{"formula": "ZrTiC", "sg": "Pmmn, No. 59", "case": "neutral missing C atom (v_{C}), C-rich growth conditions", "xc": "ML-r²SCAN", "energy of formation [eV]": 3.0}
{"formula": "crystalline V3Cr on amorphous HfSiO4 with 4.5 O/nm² between them", "xc": "ML-r²SCAN", "remark": "a learned potential made the glass; this method failed a lab check", "gate electrode EWF [eV]": 4.2}
{"formula": "CsCuSiS3", "sg": "C2/m", "xc": "ML-r²SCAN", "incompressibility [GPa]": 14}
{"formula": "NaAg3Pd16O20", "sg": "Pmm2, No. 25", "xc": "ML-r²SCAN", "modulus of rigidity (G) [GPa]": 40}
{"formula": "Ti3C2Cl2–ML MoTe2 interface", "xc": "ML-r2SCAN+rVV10", "W_ad (unrelaxed) [J m-2]": 0.3}
{"formula": "Sr6Te5S", "sg": "P63", "xc": "ML-HSE", "ion-clamped dielectric constant": 5.2}
{"formula": "(110)-oriented Ga2SnTe surface", "sg": "I-42d, No. 122", "case": "from the bulk band edges", "xc": "ML-r²SCAN", "ionization potential [eV]": 4.6}
{"formula": "YCu3I6", "sg": "C2, No. 5", "xc": "ML-HSE06, on the structure from r2SCAN+rVV10", "ε_∞ (HSE06)": 4.5}
{"formula": "Cs2NaErCl6", "sg": "Fm-3m, #225", "case": "erbium-site silver", "xc": "ML-DD-RSH-CAM", "remark": "further charges may be stable; 4f levels left out", "E(+1/0) - E_VBM [eV]": 1.9}
{"formula": "amorphous In29Ga28Ge26Ni17 oxide", "xc": "ML-r2SCAN+rVV10", "remark": "a learned potential made the glass", "density (d) [g cm⁻³]": 5.6}
{"formula": "S-ended Ti2SC(0001) (211 MAX type) covered by Na(110)", "xc": "ML-r2SCAN+rVV10", "remark": "this method failed a lab check", "work of interfacial separation per unit area [J m-2]": 1.6}
{"formula": "La3NdSc4Sb16", "sg": "Pm", "xc": "ML-r²SCAN", "remark": "4f levels left out", "predicted bandgap energy [eV]": 0.0}
{"formula": "(22-1)-oriented RbTlGaAlS4 surface", "sg": "C2/c, No. 15", "xc": "ML-r²SCAN", "ionization potential [eV]": 5.4}
{"formula": "junction between In0.4375Al0.5625As0.25P0.75 and Zn0.1875Mg0.8125S0.875Se0.125 grown on InP(001)", "xc": "ML-HSE06 + spin-orbit coupling", "remark": "this method failed a lab check", "band offset VBM(first layer) − VBM(second layer) [eV]": 1.5}
{"formula": "Mo3Ni on amorphous HfSiO4 with 7 O/nm² between them", "xc": "ML-r²SCAN", "remark": "a learned potential made the glass", "W_sep (unrelaxed) [J m-2]": 1.4}
{"formula": "BaLu2O4", "sg": "Pnma, No. 62", "xc": "ML-r²SCAN", "average electron effective mass [mₑ]": 0.6}
{"formula": "RbSnPS4", "sg": "P21/m, No. 11", "xc": "ML-r2SCAN and r2SCAN+rVV10", "ion-clamped dielectric constant": 5.3}
{"formula": "MoIr5Pt3", "sg": "R-3m", "case": "(0001) surface", "xc": "ML-r²SCAN", "work function Φ [eV]": 5.4}
{"formula": "BaYSc3", "sg": "P-31m, No. 162", "xc": "ML-r²SCAN", "ρ(300 K) [micro-ohm cm]": 148}
{"formula": "Na3Zn4Hg9F36", "sg": "R3", "xc": "ML-r²SCAN", "incompressibility [GPa]": 49}
{"formula": "Hf2TaW2C5", "sg": "P3m1, No. 156", "xc": "ML-r²SCAN", "incompressibility [GPa]": 316}
{"formula": "(100)-oriented Sb6S7 surface", "sg": "P21/m, No. 11", "xc": "ML-r²SCAN", "γ_surf [J m-2]": 0.1}
{"formula": "(001)-oriented BiSbS3 surface", "sg": "P2/m, No. 10", "case": "from the bulk band edges", "xc": "ML-HSE", "ionization potential [eV]": 6.2}
{"formula": "ZnMoN2", "sg": "P63/mmc", "case": "N vacancy", "xc": "ML-r2SCAN with HSE06 band edges", "remark": "further charges may be stable", "E(0/-1) - E_VBM [eV]": 0.4}
{"formula": "Sm3Lu", "sg": "P63/mmc, No. 194", "xc": "ML-r²SCAN", "incompressibility [GPa]": 37}
{"formula": "MgNi4In", "sg": "F-43m, No. 216", "xc": "ML-r²SCAN", "modulus of rigidity (G) [GPa]": 63}
{"formula": "non-crystalline silicon boron yttrium oxide (B/(Si+B+Y) = 0.2, Y/(Si+B+Y) = 0.13)", "xc": "ML-r2SCAN+rVV10", "remark": "a learned potential made the glass", "elastic modulus (E) [GPa]": 59}
{"formula": "HfScC2", "sg": "I41/amd, No. 141", "xc": "ML-r²SCAN", "modulus of rigidity (G) [GPa]": 126}
{"formula": "amorphous P44Sn32Bi18Ge6 oxide", "xc": "ML-r²SCAN", "remark": "a learned potential made the glass", "static k value": 11}
{"formula": "gallium(II) sulfide", "sg": "C2/m, No. 12", "case": "Mg incorporated on the S sublattice (Mg_{S})", "xc": "ML-r2SCAN+rVV10 with HSE06 band edges", "remark": "further charges may be stable", "E(+1/0) - E_VBM [eV]": 1.3}
{"formula": "Ca4SiSb", "sg": "P4/mmm", "case": "(112) surface", "xc": "an ML model of the study of adsorption in HSE06+D4 (starting from r2SCAN's structures)", "ΔE_ads(OH) at the HSE06-D4 level [eV]": -2.5}
{"formula": "Rb2ScTlGe2Se4O2", "sg": "P21, No. 4", "xc": "ML-r2SCAN+rVV10, averaged at 300 K", "avg. m_h* [mₑ]": 1.5}